Estimates, from a fitted model

For each compound: ML-estimated band gap [eV]; ML-estimated Debye temperature [K]; ML-estimated Young's modulus [GPa]
Nd$_{0.1}$Gd$_{0.9}$CuS$_2$ 2.10 292 95
Fe0.5CuBi1.5O4 1.72 276 90
Ba$_3$Tm$_{0.3}$Dy$_{1.7}$P$_4$S$_{16}$ 3.28 243 43.7
YbTeN2As 1.22 274 99
Rb$_2$Si$_{0.04}$Sn$_{0.96}$Te$_3$ 1.21 118 16.6
Ba2Mn0.04Co0.96Ag2Se2O2 1.43 205 79
Zn$_2$PBr 2.73 253 59
K8TiN4 (Fd-3m) 1.45 269 35.1
Sn$_2$SbS$_{1.86}$Se$_{0.14}$Br$_3$ 1.90 159 25.7
Si$_{0.9}$Ge$_{0.1}$O$_2$ 7.74 551 91
Ga$_{0.71}$In$_{0.29}$As$_{0.95}$Sb$_{0.05}$ (#216) 0.92 298 94
SrS0.06O1.94H2 (P-3m1) 5.53 335 48.5
Sb$_2$Zn$_3$S$_8$ 2.16 241 44.1
Na$_3$Fe(GaO$_2$)$_5$ 2.99 382 76
SiAgBiS4 1.72 218 45.5
Nb11(CaO6)5 3.74 478 163
CuI$_2$ 1.48 134 22.9
Si$_{0.89}$Sn$_{0.11}$ 0.88 493 131
ClCs$_{0.4}$Rb$_{0.6}$ 8.13 161 20.6
SbAsOs 0.54 369 249
CdCe$_{0.97}$RbSe$_3$Tb$_{0.03}$ 2.28 171 35.3
Ca0.8Sr0.2Mg2N2 3.16 625 175
Hg$_3$InSe$_4$Cl 1.84 138 34.0
Mn$_5$ZnO$_6$ 3.46 489 144